Neural-network predictions for materials that may not exist (not calculations)

Task: estimate the ML-r2SCAN result for AlGaCu<sub>2</sub>SeS<sub>3</sub> [P1, No. 1].
Answer: highest phonon frequency 453 cm-1

Task: estimate the ML-r2SCAN result for Hf<sub>2</sub>Ac<sub>2</sub>Sr<sub>4</sub>Si<sub>4</sub>O<sub>19</sub> [Pnc2, No. 30].
Answer: highest phonon frequency 1063 cm-1